Neural-network predictions for known or invented materials:

ML-r²SCAN+rVV10 gives monolayer ZrSe2 on Sb(01-12) a unrelaxed work of separation of 0.4 J/m².
ML-r²SCAN+rVV10 gives amorphous Si₂₇.₁Ba₅.₃La₃.₂O₆₄.₃ (remark: a learned potential made the glass) a Young's modulus of 60 GPa.
ML-r²SCAN with hybrid band edges gives ML WS₂ with a Be₀.₆Zr₀.₄O₁.₄ overlayer (remark: a learned potential made the glass; this method failed a lab check) an electron barrier of 2.2 eV.
ML-r²SCAN with HSE06 band edges predicts that the interface between PtSn₂ and GaAs (110) (remark: this method failed a lab check) has an electron barrier of 0.8 eV.